Estimates, from a fitted model

Columns: ML-estimated band gap [eV]; ML-estimated formation enthalpy [eV/atom]; ML-estimated hardness H [GPa]
Rb3(Li4Se3)2 is 3.5 -1.43 1.20
Bi2Te0.79S2.21 is 0.41 -0.28 1.03
Cs2In2SnO6 is 3.2 -1.86 4.78
Mn3.68Nd0.32Nb2O9 is 2.7 -2.56 6.9
Sr0.7Ca0.3WON2 is 1.9 -1.49 7.9
Sn0.09Ge0.91Se is 1.1 -0.29 1.33
K2Al2Sb2Se9 is 1.8 -0.80 1.28
SnSO is 2.4 -1.17 4.59
RbMgSb is 1.0 -0.67 1.75
HoV2BiO8 [#141] is 2.7 -2.56 5.3
Eu2Yb2CuO7 is 2.9 -3.11 8.3
Sr3BiRhO6 is 1.7 -2.27 5.7
Hg3.95Be0.05SiS6 is 2.0 -0.40 1.39
Na0.05Cs0.95AgCl2 is 4.0 -1.48 0.364
N0.96Li0.04Pb6BrO7 is 2.7 -1.01 1.42
Ni0.06Pd0.175Cu2.94N is 1.3 0.14 3.64
K2Pr4B4O13 is 5.4 -3.20 6.5
BaGd2Se3.2S0.8 is 2.3 -2.27 2.47
Sr3SnAs2O10 is 4.2 -2.49 4.86
Hg0.2Mn0.8Ga2Se4 is 2.3 -0.75 2.47
As2Te2.85S0.15 is 0.74 -0.06 1.20
Tm2BaS4 is 2.9 -2.42 3.33
Nb0.6Ta0.4BO4 is 4.4 -2.90 20.6
Ga1.82Sn0.18O3 is 4.8 -2.20 11.7
Ta2SiPtSe2O6 is 1.8 -2.13 7.5
DyAl5S8(SH)2 is 3.3 -1.25 3.26
Li3GaP2 is 2.2 -0.74 5.8
K2ZnTe2O6 is 4.1 -1.58 2.53
Cs2DyNa3Te4 is 2.4 -1.30 0.99
BaSc2ZnS5 is 2.3 -2.01 3.87
Al3Cd3P5 is 1.9 -0.47 4.71
Nd1.97Fe0.03O3 is 4.3 -3.70 6.7